A fitted model's guesses (not calculations):

When interstitial P in Ag₂Ba₂Se₃ (space group R-3m, #166) (defect formation energy minimized over growth conditions) is calculated with ML-r²SCAN+rVV10 with HSE06 band edges (remark: further charges may be stable), the formation energy with the Fermi level at midgap is 2.29 eV.

We ran ML-r²SCAN+rVV10 with HSE06 band edges on Mg-site Mn in Cd₂HgMgSe₄ (space group I-42m, #121) (defect formation energy minimized over growth conditions) (remark: further charges may be stable) and found that its formation energy with the Fermi level at midgap is -0.12 eV.